Approximate values from a learned model

compound, space group, case, functional, remark, result
amorphous 68.8La2O3·14.7Al2O3·16.5MgO, -, -, ML-r2SCAN, a learned potential made the glass, static dielectric constant ε0 23.2
amorphous Ta56Mg38Sr6 oxynitride with 35% N, -, -, an ML model of a learned potential, -, density (d) 6.09 g/cm^3
Pb2Tl2Se3, C2/c, "V_Se[0] center, μ_Se at the Se-rich limit", ML-r2SCAN+rVV10, -, ΔEf 2.23 eV
In2AgAsSe2, I-4m2, -, ML-r2SCAN+rVV10, -, direction-averaged phonon thermal conductivity of the isotopically pure crystal at 300 K from the Boltzmann transport equation with r2SCAN 1.29 W m⁻¹ K⁻¹
Ru(0001)/MoSi-terminated A15-type Mo3Si(001) interface, -, -, ML-r2SCAN+rVV10, this method failed a lab check, ideal work of separation (W_sep) 4.69 J m⁻²
a-Si8As40Te29Se23, -, -, an ML model of a learned potential, -, density (d) 4.56 g/cm^3
Y2Si, Amm2, -, ML-r2SCAN, -, estimated band-gap energy 0.00 eV
Cs2K4Zn2O5, P42/mnm, interstitial O, ML-r2SCAN with HSE06 band edges, further charges may be stable, ε(+1/0) − Ev 0.33 eV
AcSbO4, C2/c, -, ML-r2SCAN, -, static εr 14.4
W2MnBi2Ba2O12, Cm, -, ML-r2SCAN+U, -, hole effective mass mp* 10.4 m_0
"In0.5625Al0.4375As–Hg0.25Zn0.75Se heterointerface, coherently strained to (110)-oriented AlP", -, -, ML-HSE06+SOC, this method failed a lab check, Ev(In0.5625Al0.4375As) - Ev(Hg0.25Zn0.75Se) 0.62 eV
Sn3Ta9N8, R-3m, -, ML-r2SCAN, -, estimated band-gap energy 0.00 eV